# Learned estimates of DFT results

At the ML-r2SCAN and r2SCAN+rVV10 level, Li2B2Se5 [Cmcm] shows an ion-clamped dielectric constant of 4.83.